Calculated results with some random noise added

| crystal | system | theory | result |
|---|---|---|---|
| bixbyite Y2O3 | nearest-neighbor pair of N in place of one O atom and Hf at an Y site | approximate HSE06 | association energy for Hf_Y(+1) + N_O(+2) → Hf_Y–N_O(+3) -0.45 eV |
| B1 MgO | Na substituting for Mg | approximate HSE06 | 0/-1 level relative to the VBM 0.67 eV |
| 3C-SiC | vacancy of C next to a vacancy of C | approximate HSE06 | binding energy (positive if they attract) (v_C(+1) + v_C(+1) → v_C–v_C(+2)) 1.18 eV |
| c-BN | empty B lattice site with the O_N substitutional defect as its nearest neighbour | approximate HSE06 | (0/-1) level measured from the valence band maximum 2.47 eV |